Ti-terminated TiB2 (0001) (aluminium diboride structure) covered by Al (001) by ML-r2SCAN+rVV10 (remark: this method failed a lab check) → separation work 4.20 J/m²
GaN (0001)/PdBi2 interface by ML-r2SCAN with HSE06 band edges (remark: this method failed a lab check) → n-SBH 0.71 eV
Bi2Te3 monolayer/TiN (100) by ML-r2SCAN+rVV10 → unrelaxed work of separation W_sep 0.65 J/m²
Ag (100) on top of InPO4 (001) by ML-r2SCAN+rVV10 (remark: this method failed a lab check) → ideal work of separation (W_sep) 1.30 J/m²
RbBaNbO4(100) surface (#14) by ML-r²SCAN → valence band maximum below the vacuum level 4.79 eV
ScRu2B2 (#139) by ML-r²SCAN → shear modulus μ 70 GPa
TiMgF6 (Cc) by ML-r²SCAN → electronic dielectric constant 2.19
Hf15V3WC17 (#107) by ML-r²SCAN → bulk modulus K 246 GPa
Ca3SnSe4 (#123) by ML-r²SCAN → E_f -1.82 eV/atom
BaRhSbO6 (#149) by ML-r²SCAN (remark: without LO-TO splitting) → maximum zone-center phonon frequency (no LO-TO splitting) 664 cm^-1
La2C (#164) by ML-r2SCAN+rVV10 → free-carrier plasma frequency 2.98 eV
PbPdSe (P213) by ML-r2SCAN+rVV10 → E_f -0.41 eV/atom